Approximate values from a learned model for known or invented materials:

With ML-HSE06 on a learned potential's paths, we obtain for yttrium vacancy diffusion in Y₃Al₅O₁₂ (space group Ia-3d) (ion charge: 3, path: the easiest) a migration energy ΔE_m of 2.90 eV. Calculations on oxygen vacancy diffusion in Ba₃In₂O₆ (space group I4/mmm) (ion charge: -2, path: the easiest) with ML-HSE06 on a learned potential's paths yield a migration energy ΔE_m of 0.55 eV. With ML-r2SCAN on a learned potential's paths, we obtain for oxygen vacancy diffusion in PbZr₃O₈ (space group P1) (ion charge: -2, path: the easiest) a migration energy ΔE_m of 0.78 eV. With ML-r2SCAN on a learned potential's paths, we obtain for silver vacancy diffusion in Mg₂Ag₅Zn₅ (space group C2/m) (path: the easiest) a migration energy ΔE_m of 0.66 eV.